1. CdInTe2 in R-3m: ML-DFT (r2SCAN) ΔEf -0.39 eV/atom
2. Ag5SbY6 in Immm, (Sb_Y + Y_Sb) defect complex, charge: 0: ML-DFT (r2SCAN) close anti-site pair energy 2.41 eV
3. CuO2PY2 in P63/mmc: ML-DFT (r2SCAN) predicted bandgap 0.16 eV
4. Co2AgCd in R-3m, (10-14) surface: ML-r²SCAN+rVV10 vacuum work function 4.28 eV
5. Sr2PaIrO6 in Fm-3m: ML-DFT (r2SCAN) effective mass of a hole (m*h) 1.64 m_0
6. amorphous As28Ge14Se45Te13: ML-r²SCAN+D3 (remark: a learned potential made the glass) predicted band gap excluding tail states 1.50 eV
7. C6Nb5Ti in C2/m, (113) surface: ML-DFT (r2SCAN) F adsorption energy (r2SCAN) -1.20 eV
8. silicon disulfide (100) [Ibam] on a CaZn2P2(10-11) [P-3m1] substrate: ML-r²SCAN+rVV10 with HSE06 band edges valence band offset ΔEv (positive if lower in the substrate) -3.14 eV